Machine-learning estimates, not calculations

compound, space group, system, method, result
HfO2, Pca21, Al on Hf's site next to Be on Hf's site, ML-estimated DFT-HSE06, binding energy of the complex for (Al_Hf-Be_Hf)³⁻ from Al_Hf⁻ + Be_Hf²⁻ (positive if bound) 0.05 eV
tetragonal SrTiO3, I4/mcm, In on Ti's site next to Sb on Ti's site, estimated DFT-HSE06, binding energy of the complex for neutral defects (positive if bound) 2.99 eV
indium phosphide (InP), -, "Geᵢ diffusion, +4 charge state", ML-DFT-r2SCAN, migration barrier 1.95 eV
zirconium silicate (ZrSiO₄), I4₁/amd, Al–Y defect pair (AlSi–YZr), ML-DFT-HSE06, binding energy of the complex for (Al_Si-Y_Zr)²⁻ from Al_Si⁻ + Y_Zr⁻ (positive if bound) -0.38 eV